Surrogate-model predictions

At the estimated r2SCAN+rVV10 level, P-6m2 MoP(10-10) on I-42d SiO2(100) (remark: this method failed a lab check: work of separation) shows a work of separation of 1.39 J m-2. At the estimated r2SCAN+rVV10 level, P21 HfZrO4(102) [ferroelectric hafnia (210)] on Pna21 MgGeN2(010) shows a work of separation of 1.87 J m-2. According to estimated r2SCAN+rVV10, tetragonal molybdenum monoboride (001) on a rhombohedral Ga₃PO₇(112̄0) substrate (remark: this method failed a lab check: work of separation) has a work of separation of 2.23 J m-2. According to estimated r2SCAN+rVV10, the interface between zinc(0001) and dimolybdenum boride (101) (remark: this method has passed no lab check, and failed one on pairs that react) has a work of separation of 3.14 J m-2. According to estimated r2SCAN+rVV10, orthorhombic nickel germanide (001) on a β-Ta₂N(101̄0) substrate has a work of separation of 3.13 J m-2. According to estimated r2SCAN+rVV10, NaCl-type gadolinium antimonide (100) on a monoclinic zirconium tritelluride (001) substrate has a work of separation of 0.97 J m-2. At the estimated r2SCAN+rVV10 level, trigonal BaMg₂Sb₂(101̄1) on a hexagonal Sr₃GaN₃(101̄1) substrate shows a work of separation of 1.03 J m-2. At the estimated r2SCAN+rVV10 level, monoclinic Pt₃Si(111̄) on a rhombohedral sodium bismuthate (0001) substrate (remark: this method failed a lab check: work of separation) shows a work of separation of 2.06 J m-2.